formula  symmetry  method  remark  result
Zr(0001)/rock salt-structured LiCl(110) interface  -  ML-r2SCAN+rVV10  this method failed a lab check  work of separation 0.9 J/m²
ScP (scandium phosphide)  Fm3̄m  ML-r2SCAN  -  plasma frequency 2.7 eV